## La0.5Y0.5Al0.25Sc0.75O3/PbHfO3 interface, (001) orientation, at the in-plane lattice constant of NdScO3
an ML model of a dielectric-dependent hybrid + SOC results
remark: this method failed a lab check
band offset VBM(La0.5Y0.5Al0.25Sc0.75O3) − VBM(PbHfO3): -0.8 eV

## Na2PbCl4 (I4/mmm, No. 139)
ML-HSE results
estimated band gap: 3.8 eV

## Hf4Ge3 (Fmmm, No. 69)
ML-r²SCAN results
formation energy: -0.7 eV per atom

## BaRu4Bi12 (Im-3, No. 204)
ML-HSE results
estimated band gap: 0.0 eV

## amorphous silicon niobium titanium oxide (Si0.6Nb0.33Ti0.07O2.165)
ML-r2SCAN+rVV10 results
remark: a learned potential made the glass
E: 60 GPa

## ZnSi2PN5 (P21, No. 4), Si_i
ML-DD-RSH-CAM results
remark: further charges may be stable
(1+/0) donor level above the valence band: 3.7 eV

## film of a-B0.8Al0.2O1.5 on MoTe2 monolayer
ML-r2SCAN with hybrid band edges results
remark: a learned potential made the glass; this method failed a lab check
conduction band offset (B0.8Al0.2O1.5 relative to MoTe2): 2.7 eV

## Sr2LuZn2Ge3 (R32, No. 155)
ML-r²SCAN results
G: 40 GPa

## CaTi7Ta8C16 (P-1), (132) surface
ML-GGA-PBEsol results
E_vac − EF: 3.6 eV

## YPt2 on 6H-SiC(0001)
ML-r2SCAN with HSE06 band edges results
remark: this method failed a lab check
Ec − EF at the interface: 1.4 eV

## WBe4 (I4/mmm), (103) surface
ML-r²SCAN results
E_vac − EF: 4.9 eV

## amorphous Ni-Zr-Al alloy (33 at.% Zr and 12 at.% Al, balance Ni)
ML-r²SCAN results
remark: a learned potential made the glass
dens.: 7.4 g/cm^3